These calculated values have been blurred a little, so none is exact

approximate HSE06 run on wurtzite AlN (P63mc), nearest-neighbour pair of the Al monovacancy and Be substituting for Al (remark: Be_Al–v_Al can rearrange into a lower defect; v_Al can rearrange into a lower defect) finished: defect-pair binding energy for Be_Al(-1) + v_Al(0) → Be_Al–v_Al(-1) = 0.44 eV
approximate HSE06 run on α-quartz SiO2 (P3221), nearest-neighbour pair of an interstitial F atom and N at a site normally held by O (remark: N_O–F_i can rearrange into a lower defect) finished: transition level above valence band (0/-1) = 4.95 eV
approximate HSE06 run on α-Al2O3, -3 state of Ga_Al with a neighbouring V_Al finished: migration barrier (in all three dimensions) = 2.6 eV
approximate HSE06 run on beta-Ga2O3, nearest-neighbour configuration of a single Ga vacancy and the Ti_Ga substitutional defect (remark: v_Ga can rearrange into a lower defect) finished: binding energy (positive if they attract) (between neutral defects) = 2.94 eV
approximate HSE06 run on HfZrO4 (Pc), complex of N replacing an O atom and a vacancy on the O site, an ordered alloy (remark: a level of N_O–v_O may be missing) finished: fixed-charge binding energy for N_O(-1) + v_O(+1) → N_O–v_O(0) = 0.68 eV
approximate r2SCAN run on In0.5Ga0.5As, with In and Ga in alternate (001) planes (the real alloy is mostly random), +1 state of the interstitial P atom finished: migration barrier (within the (0 0 1) plane) = 1.13 eV
approximate HSE06 run on β-Si3N4, diffusing Br interstitials in the +1 charge state finished: long-range migration barrier (along [0 0 1]) = 0.73 eV
approximate HSE06 run on rutile SnO2, Sb atom occupying a Sn site paired with Ta at a Sn site finished: binding energy evaluated at mid-gap = -0.21 eV
approximate HSE06 run on monoclinic HfO2, 1NN complex of Ta substituting for Hf with N substituting for O (remark: the host may rearrange around N_O–Ta_Hf(+5)) finished: association energy for N_O(+4) + Ta_Hf(+1) → N_O–Ta_Hf(+5) = -1.04 eV
approximate HSE06 run on zinc-blende GaAs, nearest-neighbour configuration of the V_Ga defect and Mg substituting for Ga (remark: Mg_Ga–v_Ga(0) can rearrange into a lower defect; the host may rearrange around Mg_Ga–v_Ga(0); Mg_Ga–v_Ga can rearrange into a lower defect; v_Ga can rearrange into a lower defect) finished: energy released by the reaction Mg_Ga(-1) + v_Ga(0) + h⁺ → Mg_Ga–v_Ga(0) = 0.86 eV
approximate r2SCAN run on ZrO2 (P21/c), mobile interstitial Sb carrying total charge -1, monoclinic finished: migration barrier (within the (1 0 0) plane) = 1.68 eV
approximate HSE06 run on rhombohedral LaAlO3, Mg on Al's site next to Mg on Al's site (remark: the host may rearrange around Mg_Al–Mg_Al(0)) finished: ε(0/-2) − E_V = 0.92 eV
approximate HSE06 run on InGaZnO4 (P2/m), one Zn atom in place of a host Ga atom adjacent to Sn occupying one In site, an ordered alloy finished: binding energy (positive if they attract) (Fermi level at the valence band's top) = 0.08 eV
approximate r2SCAN run on ZnSe, Ti on interstitial sites carrying total charge +1, zinc-blende, unpaired electrons: 3 (remark: The search reached its limit of time before it had tried every likely hop, so a lower path is likelier than usual; If the spin changes on the way, to 1 unpaired electrons, the barrier in r2SCAN could be as low as 1.28 eV) finished: diffusion barrier (in all three dimensions) = 1.44 eV
approximate HSE06 run on hafnon, HfSiO4, Si atom occupying a Hf site beside La replacing a Hf atom (remark: the host may rearrange around La_Hf–Si_Hf(+1)) finished: binding energy of the pair in charge state +1 = 1.12 eV
approximate HSE06 run on Si-I, Bi on Si's site next to interstitial Si finished: energy lowering upon pairing, Bi_Si(0) + Si_i(-1) → Bi_Si–Si_i(-1) = 0.93 eV